Machine-learning estimates, not calculations

Compound  System  Method  Neutral-state association energy [eV]
baddeleyite-type HfO2  single F interstitial paired with Cu at an interstitial site at nearest-neighbour distance  surrogate HSE06  4.36